# Properties predicted by machine learning for possibly hypothetical materials

formula & symmetry & method & predicted electronic band gap [eV] \\
\hline
FrLaTiMoF13 & Cm & ML-DFT-r2SCAN & 1.01 \\
CuMg2GaS4 & I-42m & ML-DFT-r2SCAN & 2.06 \\
Al2Zn17 & P6_3/mmc & ML-DFT-r2SCAN & 0.00 \\
Mg2ZrS4 & Cmmm & ML-r²SCAN+rVV10 & 1.66 \\
Pb3Sn7O20 & Cmmm & ML-DFT-r2SCAN & 0.77 \\
RbCoPuCl6 & Fm-3m & ML-r²SCAN+U+rVV10 & 1.52 \\
LaSc2Cu4Al & R-3m & ML-DFT-r2SCAN & 0.00 \\
W3ReN8 & P-6m2 & ML-DFT-r2SCAN & 0.00 \\
NaBaSi & Cmcm & ML-r²SCAN+rVV10 & 0.00 \\
BaIr6Pt6 & Immm & ML-DFT-r2SCAN & 0.00 \\
CsTlSe2 & C2/c & ML-DFT-r2SCAN & 1.58 \\
Sr14Ca2Ni21Pd3 & P6_3/mmc & ML-DFT-r2SCAN & 0.00 \\
Rb2KYCl6 & P2_1/c & ML-r²SCAN+rVV10 & 5.96 \\
Cr3Pd4Ga & P-6m2 & ML-DFT-PBEsol & 0.00 \\
Ba2GaRhSe5 & R3 & ML-DFT-r2SCAN & 1.02 \\
BaCa(BO3)F & C2/c & ML-r²SCANh & 5.73 \\
PdSbTe3 & R3m & ML-vdW-DF-cx & 0.00 \\
Al2Co2Si3Ni2As3 & P4mm & ML-DFT-r2SCAN & 0.00 \\
Ba3Sr3Sb4As2 & R3 & ML-r²SCAN+rVV10 & 0.61 \\
HfTi2Pd & P-3c1 & ML-DFT-r2SCAN & 0.00 \\
Mn3Pd4Ag & Pmmm & ML-DFT-r2SCAN & 0.00 \\
CaLaPTe & R3m & ML-r²SCAN+rVV10 & 1.01 \\
SrCu2S2 & P-3 & ML-r²SCAN+rVV10 & 1.42 \\
Si9O17Te & P2_1 & ML-DFT-r2SCAN & 4.03 \\